Surrogate-model predictions for materials that may not exist

Calculations on a dilute Co solute in elemental antimony in Cmce, orthorhombic with ML-r2SCAN+rVV10 yield a heat of solution with respect to the pure elemental solute of 1.4 eV.

With ML-r²SCAN, we obtain for Ca26Pb(O2)27 in I4/mmm, tetragonal (remark: without LO-TO splitting) an ω_max(Γ) of 965 cm-1.

Calculations on the Ca-terminated orthorhombic perovskite-structured CaTiO3(010)/Pd(111) interface with ML-r2SCAN+rVV10 with HSE06 band edges yield an n-SBH of 1.7 eV.

With ML-r2SCAN with HSE06's shift, we obtain for TiO2–ZrO2–SiO2–HfO2 glass (62 mol% TiO2, 15 mol% ZrO2, 14 mol% SiO2, 9 mol% HfO2) (remark: a learned potential made the glass; this method failed a lab check) a predicted Tauc gap of 4.2 eV.

With ML-BEEF-vdW, on RPBE's structures, we obtain for the (1 1 0) Li3Sr2Bi5 surface in Ibam, orthorhombic an adsorption energy ΔE_C calculated with the BEEF-vdW functional of 3.9 eV.

Calculations on the Si_Pr defect in PrGdSiTeO4 in P3, trigonal (optimal growth conditions for forming the defect) with ML-r2SCAN with HSE06 band edges (remark: further charges may be stable) yield a ΔHf (EF = E_VBM + Eg/2) of 3.6 eV.

With ML-r²SCAN, we obtain for non-crystalline Fe40Mg35B25 (at.%) (remark: a learned potential made the glass) a mass per unit volume of 4.2 g cm⁻³.

Calculations on YPtSc6 in P4/mmm, tetragonal with ML-r²SCAN yield a plasma frequency of 2.0 eV.

With ML-r2SCAN+rVV10 with HSE06 band edges, we obtain for 1L-WSe2/Sb(0001) (remark: this method failed a lab check) an n-SBH of 0.6 eV.

Calculations on the rhombohedral perovskite-structured LaAlO3(10−10)/Au(111) interface with ML-r2SCAN+rVV10 with HSE06 band edges yield an n-SBH of 2.6 eV.

Calculations on amorphous Al53Lu27Si11Hf9 oxide with ML-r2SCAN+rVV10 (remark: a learned potential made the glass) yield a Young's modulus of elasticity of 126 GPa.

With an ML model of the study of adsorption in HSE06 (starting from r2SCAN+rVV10's structures), we obtain for the (0 0 1) SrRhPdAl5 surface in Imm2, orthorhombic a HSE06-calculated hydrogen adsorption energy ΔE_H of -0.6 eV.